Output of a DFT surrogate for possibly hypothetical materials (not calculations):

[ML-r2SCAN] amorphous La85Si8Zr7 oxide (remark: a learned potential made the glass): static dielectric constant ε_0 = 25
[ML-r2SCAN with HSE06 band edges] Nb₃InO₈ (No. 14), W on the Nb site, in the growth that favours it most (remark: further charges may be stable): E_form (E_F at midgap) = -0.4 eV